Within ML-r²SCAN+rVV10 with HSE06 band edges, rhombohedral YOF(0001) covered by tetragonal LuVO4(100) is found to have a VBO (LuVO4 − YOF) of -0.6 eV. the interface of SrZrxSn1−xO3 (x = 0.75) with SrZrxTi1−xO3 (x = 0.75) grown on YScO3(001) was studied in an ML model of a dielectric-dependent hybrid with spin–orbit coupling (remark: this method failed a lab check), where its VBO (SrZr0.75Sn0.25O3 − SrZr0.75Ti0.25O3) equals -0.2 eV. Within ML-r²SCAN+rVV10, amorphous Se49Sb30As21 (remark: a learned potential made the glass) is found to have a Young's modulus E of 19 GPa. Within ML-r2SCAN meta-GGA, amorphous H62Fe38 (1.790 g/cc) (remark: a learned potential made the glass) is found to have a static relative permittivity εr of 11.